Fe3GaZn2 (P4/mmm, no. 123), (111) facet by ML-RPBE → DFT (RPBE) adsorption energy for N* -0.21 eV
melt-quenched amorphous Lu-Mg-O-N (cation ratio Lu:Mg = 50:50, N/(N+O) = 0.21) by ML-r²SCAN+rVV10 (remark: a learned potential made the glass) → formation energy relative to the pure elements -2.83 eV/atom
AlInAg2Pb24O38 (P-3, no. 147) by ML-r²SCAN → formation energy per atom -1.18 eV/atom
film of tetragonal BaSrTi2O6 (100) [perovskite (110)] on tetragonal Ca3BN3 (110) by ML-r²SCAN+rVV10 (remark: this method failed a lab check) → work per unit area to separate the interface into two free surfaces 1.19 J/m^2
GdCoAu5 (P4/mmm) by ML-r²SCAN → elastic shear modulus 31.9 GPa
interface of Al0.125Ga0.875As0.4375P0.5625 with MgS0.5Se0.5 on In0.0625Al0.9375As(001) by ML-HSE06 + spin-orbit coupling (remark: this method failed a lab check) → valence band discontinuity ΔE_v (positive if higher in Al0.125Ga0.875As0.4375P0.5625) 1.91 eV
TaNbInGaO8 (P2/c), (010) surface, from the bulk band edges by ML-HSE → ionization potential 8.16 eV
amorphous Hf8Se70S22 by ML-r²SCAN with HSE06's shift (remark: a learned potential made the glass; this method failed a lab check) → predicted Tauc gap 1.53 eV
orthorhombic TaNi3 (100)/antifluorite Li2O (111) interface by ML-r²SCAN+rVV10 with HSE06 band edges (remark: this method failed a lab check) → barrier height Φ_Bn 3.43 eV
ScInS2 (C2), (001) surface by ML-r²SCAN+rVV10 → ionization potential 4.97 eV
Dy6IrO12 (Cmc2_1, no. 36) by an ML model of an optimally tuned hybrid with spin-orbit coupling (remark: 4f levels left out) → predicted energy band gap 2.44 eV
a-Fe–Co–Zr–B (45 at.% Fe, 19 at.% Co, 4 at.% Zr and 32 at.% B) by ML-r²SCAN (remark: a learned potential made the glass) → mass per unit volume 7.29 g/cm^3
trigonal Si3N4 (10-10)/rhombohedral RbNdO2 (10-14) junction by ML-r²SCAN+rVV10 with HSE06 band edges (remark: 4f levels left out) → valence band discontinuity ΔE_v (positive if higher in Si3N4) 0.61 eV
Ca2MnRhO6 (P-1, no. 2), (010) facet, from the bulk band edges by ML-HSE → ionization potential 6.17 eV
La2Al17 (R-3m, no. 166), (10-11) facet by ML-r²SCAN → WF 3.90 eV
Sr4Ta25O40 (P2/m, no. 10), (102) facet by ML-r²SCAN → E_surf 1.34 J/m^2
L12 ThRh3 (111)/monoclinic MgMoO4 (110) interface by ML-r²SCAN+rVV10 with HSE06 band edges (remark: this method failed a lab check) → barrier height Φ_Bn 0.99 eV
Na2RuO3 (C2/m), (10-1) surface by ML-r²SCAN → ionization potential 3.32 eV
FeSn on 4H-SiC(000-1) by ML-r²SCAN with HSE06 band edges (remark: this method failed a lab check) → barrier height Φ_Bn 1.65 eV
TiTaVO7 (P2_13, no. 198), (110) facet by ML-RPBE → DFT (RPBE) adsorption energy for N* 2.19 eV
Cs3Lu3HfO8 (P63/m) by ML-r²SCAN → m_h* 2.95 m₀
Al3Ba/amorphous Al2O3 interface by ML-r²SCAN (remark: a learned potential made the glass; this method failed a lab check) → effective gate work function φ_m,eff 3.32 eV
zinc in cobalt at 400 K by ML-r²SCAN → ΔG_seg (bulk → GB) -0.16 eV
Ta6Co7 μ phase by ML-r²SCAN (remark: without LO-TO splitting) → ω_max(Γ) 332 cm^-1
RaCu2S2 (I4/mmm, no. 139), neutral V_Ra, Ra-rich by ML-r²SCAN+rVV10 → defect formation energy 4.11 eV
Mg3Ti2Cu4Pd3 (P1), (1-21) surface by ML-r²SCAN → E_surf 1.47 J/m^2
ScAsO4 (I41/amd), V on Sc's site, in the growth that favours it most by ML-r²SCAN with HSE06 band edges (remark: further charges may be stable) → defect formation energy at mid-gap 1.04 eV
melt-quenched amorphous Ta-Al-O-N (cation ratio Ta:Al = 73:27, N/(N+O) = 0.32) by ML-r²SCAN with HSE06's shift (remark: a learned potential made the glass; this method failed a lab check) → predicted Tauc gap 3.54 eV
Al6WO12 (R-3) by ML-r²SCAN → high-frequency dielectric constant ε_∞ (r2SCAN) 3.87
Y6BiGe5 (C2/m) by ML-HSE → predicted energy band gap 0.00 eV
Li5BSi2O8 (C2, no. 5) by ML-r²SCAN+rVV10 → formation energy per atom -2.72 eV/atom
crystalline Ta3V/amorphous Al2O3 interface, with 4.5 O/nm² at the interface by ML-r²SCAN (remark: a learned potential made the glass; this method failed a lab check) → effective gate work function φ_m,eff 4.09 eV